Within ML-r2SCAN, the Zr₂CuZnSb₃ (150) surface (Cmcm, orthorhombic) is found to have a workfunction of 4.36 eV.